Estimated by a model fitted to DFT

lead sulfide (100) (Fm3̄m)/magnesium selenide (100) (Fm3̄m) by surrogate r²SCAN+rVV10 => work of separation W_sep 0.4 J/m²
titanium diboride (0001) (P6/mmm)/zinc silicon nitride (100) (Pna2₁) by surrogate r²SCAN+rVV10 (remark: this method failed a lab check: work of separation) => work of separation W_sep 4.29 J/m²
cobalt distannide (101) (I4/mcm)/vanadium monoboride (010) (Cmcm) by surrogate r²SCAN+rVV10 => work of separation W_sep 3.13 J/m²
P63/mmc AlTi4N3(0001) on P21 HfZrO4(001) [ferroelectric hafnia (100)] by surrogate r²SCAN+rVV10 (remark: this method failed a lab check: work of separation) => work of separation W_sep 3.3 J/m²
Sc₄C₃(100) (I4̄3d)/magnesium ditelluride (100) (Pa3̄) by surrogate r²SCAN+rVV10 => work of separation W_sep 2.29 J/m²
Pm-3m ScAl3(100) on F-43m CdSe(100) by surrogate r²SCAN+rVV10 (remark: this method failed a lab check: work of separation) => work of separation W_sep 1.33 J/m²
P213 PdGa(100) on P21/c Pd7Se2(10-1) by surrogate r²SCAN+rVV10 => work of separation W_sep 2.74 J/m²
P21/m In6S7(001) on R-3m RbLaSe2(0001) by surrogate r²SCAN+rVV10 => work of separation W_sep 0.25 J/m²
Hf₂Ge(101) (I4/mcm)/Ti₂AlN(0001) (P6₃/mmc) by surrogate r²SCAN+rVV10 => work of separation W_sep 3.78 J/m²
neodymium(0001) (P6₃/mmc)/ScPt₃(111) (Pm3̄m) by surrogate r²SCAN+rVV10 => work of separation W_sep 3.45 J/m²
I4/mcm Nb5Ge3(110) on Fm-3m TbN(100) by surrogate r²SCAN+rVV10 (remark: this method failed a lab check: work of separation) => work of separation W_sep 2.75 J/m²
potassium(110) (Im3̄m)/copper vanadium selenide (100) (P4̄3m) by surrogate r²SCAN+rVV10 (remark: this method failed a lab check: work of separation) => work of separation W_sep 1.1 J/m²
zirconium monosulfide (001) (P4/nmm)/Sb₂Te(0001) (P3̄m1) by surrogate r²SCAN+rVV10 => work of separation W_sep 0.59 J/m²
Pt₃Sn(111) coating on anti-CdI2-structured tantalum hemicarbide (011̄2) by surrogate r²SCAN+rVV10 (remark: this method has passed no lab check, and failed one on pairs that react) => work of separation W_sep 3.95 J/m²
lanthanum tristannide (111) (Pm3̄m)/molybdenum monocarbide (101̄0) (P6̄m2) by surrogate r²SCAN+rVV10 => work of separation W_sep 2.36 J/m²
bismuth(0001) coating on Mo-terminated CuAl2-structured dimolybdenum boride (001) by surrogate r²SCAN+rVV10 (remark: this method has passed no lab check, and failed one on pairs that react) => work of separation W_sep 2.35 J/m²
phosphorus(010) (Cmce)/tin dioxide (110) (P4₂/mnm) by surrogate r²SCAN+rVV10 => work of separation W_sep 0.43 J/m²
Pt₂Si₃(0001) (P6₃/mmc)/barium fluoride (111) (Fm3̄m) by surrogate r²SCAN+rVV10 (remark: this method failed a lab check: work of separation) => work of separation W_sep 0.73 J/m²
Fm-3m TbAs(100) on I41md NbAs(103) by surrogate r²SCAN+rVV10 => work of separation W_sep 1.08 J/m²
silicon carbide (100) (F4̄3m)/calcium bromide (100) (Pnnm) by surrogate r²SCAN+rVV10 => work of separation W_sep 1.52 J/m²
potassium fluoride (100) (Fm3̄m)/lithium antimonide (100) (Fm3̄m) by surrogate r²SCAN+rVV10 => work of separation W_sep 0.59 J/m²
Ta₂GaC(0001) (P6₃/mmc)/BiCuS₂(001) (Pnma) by surrogate r²SCAN+rVV10 (remark: this method failed a lab check: work of separation) => work of separation W_sep 3.1 J/m²
hafnium(101̄0) (P6₃/mmc)/TbHg(100) (Pm3̄m) by surrogate r²SCAN+rVV10 => work of separation W_sep 2.89 J/m²
V₃S(110) (I4̄2m)/InGaSb₂(100) (P4̄m2) [zincblende (110)] by surrogate r²SCAN+rVV10 (remark: this method failed a lab check: work of separation) => work of separation W_sep 1.58 J/m²